These notes report only estimates from a machine-learned model of what the named methods would give, not calculations or measurements. Some random noise has been added.

For the V(110)/LaInO3(100) (orthorhombic perovskite structure) interface with N at a dose of 7.4e14 cm^-2 (remark: this method failed a lab check: a work of adhesion's change between two substrates), we find the ML-estimated r2SCAN+rVV10 relaxed work of separation to be about 1.78 J/m².
Q: What is the ML-estimated r2SCAN separation energy per unit area (after relaxation, impurity kept on the side that minimizes the energy) for Al-ended 211 MAX-type Ti2AlN(0001) covered first with O impurities at 5.2e14 cm⁻² and then with Ta(110) (remark: not checked against measurements)? A: 1.9 J/m².
ML-estimated r2SCAN relaxed work of separation for the interface between Mo(110) and TaN-ended ε-Fe2N-type Ta2N(11-21) containing an amount of Ti equivalent to 0.75 ML (remark: not checked against measurements): about 4.42 J/m2.
Note that the ML-estimated r2SCAN+rVV10 relaxed film-substrate work of separation for the NiAl(110)/CuAl2-type Ni2B(112) junction incorporating 2/3 ML of B (remark: this method has passed no lab check, and failed one on pairs that react) is 3.3 J/m².
With ML-estimated r2SCAN, the work of separation (relaxed separated slabs minus the joined interface, per unit area, with the impurity on its preferred side) for the Sn(100)/Nb-ended Nb2AlC(0001) (211 MAX structure) stack with Cl impurities at 1.1e15 cm⁻² between the layers (remark: not checked against measurements) is 0.15 J/m².
Estimated relaxed separation work (lower of the values for leaving the impurity on the film or on the substrate) for Co(0001) deposited over an amount of H equivalent to 0.63 ML on TaN-ended ε-Fe2N-type Ta2N(-12-11) (remark: this method has passed no lab check, and failed one on pairs that react) (ML-estimated r2SCAN+rVV10): 2.9 J/m².
With the ML-estimated r2SCAN functional, the relaxed work of separation (impurity left on the energetically preferred surface) for an overlayer of Ta(110) on bixbyite-type Sc2O3(110) with a sheet density of 2.9e14 Cl atoms per cm² at the buried interface (remark: not checked against measurements) works out to about 0.7 J/m².
For the relaxed work of adhesion for the In(101)/TiSi2(010) (C54 structure) boundary decorated with Si at 3.7 atoms per nm² (remark: not checked against measurements), the ML-estimated r2SCAN value is 0.9 J/m2.
The film-substrate work of separation (including relaxation, with the impurity remaining on the surface where it is more stable) for an interface holding 9.5e14 N atoms per square centimetre between Ta(110) and rock salt-type ZrN(001) (remark: not checked against measurements), according to ML-estimated r2SCAN, is 2.0 J/m2.
For a layer of Sn(100) on a substrate of TiSi2(010) (C49 structure) with P at 0.25 monolayer coverage sandwiched between them (remark: this method has passed no lab check, and failed one on pairs that react), the relaxed separation energy per unit area at the ML-estimated r2SCAN+rVV10 level of theory is 1.3 J/m².
Q: What is the ML-estimated r2SCAN work of separation after relaxation for the Be(0001)/Ti-ended aluminium diboride-type TiB2(0001) stack with F at 14.2 atoms per nm² between the layers (remark: not checked against measurements)? A: about 0.3 J/m².
What does ML-estimated r2SCAN give for the relaxed work of separation (impurity left on the energetically preferred surface) of TiN(001) on MgO(110) (rock salt structure) with Si impurities at 6.7e14 cm⁻² trapped beneath the film (remark: not checked against measurements)? 1.03 J/m2.
With ML-estimated r2SCAN, the relaxed work of separation (impurity left on the energetically preferred surface) for the Bi(0001)/Sc-ended ScB2(0001) (aluminium diboride structure) interface after the addition of an amount of O equivalent to 1.57 ML (remark: not checked against measurements) is 0.1 J/m².
